These calculated values have been blurred a little, so none is exact

Calculations on a vacant Ga site in the first coordination shell of the C_N substitutional defect in wurtzite GaN with approximate HSE06 (remark: C_N–v_Ga(0) can rearrange into a lower defect; C_N–v_Ga can rearrange into a lower defect) yield an energy released by the reaction C_N(0) + v_Ga(0) → C_N–v_Ga(0) of 2.92 eV.